Estimated by a model fitted to DFT

## Pm-3m TbZn(111)/P6_3/mcm Hf5Si3(0001) stack
ML-estimated r2SCAN+rVV10 results
ideal work of separation (W_sep): 2.99 J m⁻²

## CoAl(110) on BaO-terminated BaSnO3(001)
ML-estimated r2SCAN+rVV10 results
remark: this method failed a lab check: a work of adhesion's change between two substrates
separation work: 0.8 J m⁻²

## Fm-3m Cu(110) on Fm-3m Rb2TeCl6(110)
ML-estimated r2SCAN+rVV10 results
remark: this method failed a lab check: work of separation
ideal work of separation (W_sep): 0.42 J m⁻²

## P4/nmm ZrSiSe(001) on Fm-3m K2SnCl6(100)
ML-estimated r2SCAN+rVV10 results
remark: this method failed a lab check: work of separation
ideal work of separation (W_sep): 0.18 J m⁻²

## Fm-3m KBr(110)/Pm-3m Sr3BiN(110) stack
ML-estimated r2SCAN+rVV10 results
ideal work of separation (W_sep): 0.44 J m⁻²

## C2/m Ni3Sn4(100)/P4/mmm FePt(001) stack
ML-estimated r2SCAN+rVV10 results
ideal work of separation (W_sep): 3.61 J m⁻²

## Fm-3m Yb(111)/P4_2/nmc Nb4O5(201) stack
ML-estimated r2SCAN+rVV10 results
ideal work of separation (W_sep): 1.74 J m⁻²

## P6/mmm LaCu2(0001)/Cmcm La3TaO7(110) stack
ML-estimated r2SCAN+rVV10 results
remark: this method failed a lab check: work of separation
ideal work of separation (W_sep): 1.03 J m⁻²

## P4/nmm BaHfN2(001)/I-42d MgSiAs2(101) stack
ML-estimated r2SCAN+rVV10 results
ideal work of separation (W_sep): 1.17 J m⁻²

## Pt(111) on KBr(001) (rock salt structure)
ML-estimated r2SCAN+rVV10 results
remark: this method failed a lab check: a work of adhesion's change between two substrates
separation work: 0.61 J m⁻²

## Fd-3m MgCu2(110)/Cmcm TiSi2(021) stack
ML-estimated r2SCAN+rVV10 results
ideal work of separation (W_sep): 2.77 J m⁻²

## Fm-3m Rh(111)/C2/m Pt3Si(11-1) stack
ML-estimated r2SCAN+rVV10 results
ideal work of separation (W_sep): 4.27 J m⁻²